Learned estimates of DFT results for known or invented materials (not calculations):

- Ba2Tl2Mn4O11 in Cmmm: ML-r2SCAN+U shifted to the HSE06 gap predicted E_onset − Eg 0.363 eV
- CsGaSe2 in I-4m2: ML-r2SCAN meta-GGA elastic stiffness C12 17 GPa